Surrogate-model predictions

baddeleyite-type HfO2, Ca substituting for Hf next to interstitial N
functional: ML-HSE06
remark: shallow levels aren't counted
E(-3/-5) − E_VBM: 4.14 eV

3C-SiC, empty Si lattice site as a nearest neighbour of Sb substituting for Si
functional: estimated HSE06
binding energy (Fermi level at the valence band's top): 0.19 eV